Formula, Space group, System, Theory, Remark, Result
Ba0.5Pb0.5SnO3/SrTiO3 on NaTa0.5Sb0.5O3(001), -, -, an ML model of a dielectric-dependent hybrid+SOC, this method failed a lab check, valence band offset E_v(first layer) − E_v(second layer) 0.02 eV
orthorhombic GdBiTe3, Cmmm, -, ML-DFT-HSE06, -, predicted E_gap 0.94 eV
hexagonal La3HfP2F7, P63/mmc, -, ML-DFT-r2SCAN, without LO-TO splitting, maximum zone-center phonon frequency (no LO-TO splitting) 518 1/cm
rhombohedral K6YP3, R-3m, -, ML-DFT-r2SCAN, -, "average lattice thermal conductivity κ_L at room temperature without isotope scattering (Boltzmann transport equation, r2SCAN) 0.79 W/m·K"
monoclinic C2H6ClCuSe, P21/c, -, ML-r2SCAN+rVV10, -, effective mass of electrons 1.05 m0
a-Ta32.2O42.7N25.1, -, -, ML-DFT-r2SCAN, a learned potential made the glass, energy of formation (E_form) -2.01 eV/atom
monoclinic UB6O12, Pc, -, ML-DFT-r2SCAN, -, E_form -2.66 eV/atom
Ac2NiPS3, P4/mmm, -, ML-DFT-r2SCAN, -, plasma energy 3.07 eV
tetragonal BaSO4, P4/nbm, -, ML-DFT-r2SCAN, -, hole effective mass 3.8 m0
N2O5/InGaAs2 stack, -, -, ML-r2SCAN with hybrid band edges, a learned potential made the glass; this method failed a lab check, conduction-band offset ΔE_c (insulator relative to the semiconductor) 3.13 eV
monoclinic CaBiAgTe3, P21/c, V_Ag, ML-r2SCAN+rVV10 with HSE06 band edges, further charges may be stable, (0/-) defect level above the top of the valence band 0.00 eV
triclinic C10H12N4O5, P-1, -, ML-r2SCAN+rVV10, -, effective mass of electrons 7.9 m0
monolayer GeSe on Ag(110), -, -, ML-r2SCAN+rVV10 with HSE06 band edges, this method failed a lab check, n-type Schottky barrier 0.74 eV
amorphous Co80P12Nb8, -, -, ML-DFT-r2SCAN, a learned potential made the glass; the modulus is about 15% above a fully relaxed glass's, Young modulus 162 GPa
tetragonal Nb2Mo3, P4/mmm, -, ML-DFT-r2SCAN, -, E_form -0.12 eV/atom
trigonal SrSbAsO6, P312, -, ML-DD-r2SCANH with spin-orbit coupling, -, predicted E_gap 6.81 eV
Br impurity in Cu at T = 500 K, -, -, ML-DFT-r2SCAN, -, ΔG_seg at grain boundaries -1.15 eV
P0.6Ga0.4O2.1/GaN stack, -, -, ML-r2SCAN with hybrid band edges, a learned potential made the glass; this method failed a lab check, conduction-band offset ΔE_c (insulator relative to the semiconductor) 3.23 eV
monoclinic Ca2Cu2Al3, C2/m, -, ML-DFT-r2SCAN, -, bulk modulus K 65 GPa
monoclinic Sc2AlZn2SbTe2As2, C2, -, ML-DFT-r2SCAN, -, optical dielectric constant calculated with r2SCAN 11.5
K impurity in Ru at T = 800 K, -, -, ML-DFT-r2SCAN, -, ΔG_seg at grain boundaries -1.70 eV
β-(AlxGa1−x)2O3 (x = 0.375)/β-(InxGa1−x)2O3 (x = 0.125) heterojunction (substrate: β-Al1.25Ga0.75O3(010)), -, -, an ML model of a dielectric-dependent hybrid+SOC, this method failed a lab check, valence band offset E_v(first layer) − E_v(second layer) 0.00 eV
trigonal Se, P3121, "Se vacancy migration, path: the easiest", ML-r2SCAN+rVV10 on a learned potential's paths, -, migration energy 0.56 eV
hexagonal ScNi3H, P63/mmc, (0001) face, ML-DFT-r2SCAN, -, surface energy σ 1.70 J m⁻²
cubic Ru4Co8Cu3Ge, Pm-3m, -, ML-DFT-r2SCAN, -, shear modulus of elasticity 73 GPa
trigonal Mg2Sn3O8, P-3m1, -, ML-r2SCANh, without LO-TO splitting, maximum zone-center phonon frequency (no LO-TO splitting) 687 1/cm
Si0.8Dy0.2O1.9/single-layer WS2 stack, -, -, ML-r2SCAN with hybrid band edges, a learned potential made the glass; this method failed a lab check; 4f levels left out, conduction-band offset ΔE_c (insulator relative to the semiconductor) 2.44 eV
trigonal Sr10Ni5P6Pb9O48, P-3m1, -, ML-r2SCAN+U, -, shear modulus of elasticity 48.3 GPa
Bi4Se3O3, R3m, -, ML-r2SCAN+rVV10, -, shear modulus of elasticity 24.9 GPa
rhombohedral ordered Sn1.5Ge0.5PbSe3, R-3m, calculated at 300 K, ML-r2SCAN+rVV10, -, monoisotopic lattice thermal conductivity 1.03 W/m·K
Ti2N on GaAs(001), -, -, ML-DFT-r2SCAN, -, specific interface energy γ_i 0.85 J m⁻²
orthorhombic Ta6NbIr, Cmmm, (010) face, ML-DFT-r2SCAN, -, surface energy σ 2.72 J m⁻²